crystal	symmetry	theory	formation energy from the elements [eV/atom]
monoclinic BiO8Sr3V	P21/c, no. 14	ML-DFT (r2SCAN)	-2.56